Machine-learning estimates for real and hypothetical materials (not calculations):

Calculations on TiCaF₄ [Pbcn, No. 60] with ML-HSE06, on the structure from r²SCAN+U, of the electrons alone, at long wavelengths yield a Δn of 0.029.

Calculations on Zn₆Mg₉Ba₅Si₅N₂₀ [P2₁, No. 4] with ML-r2SCAN meta-GGA yield a Δn of 0.039.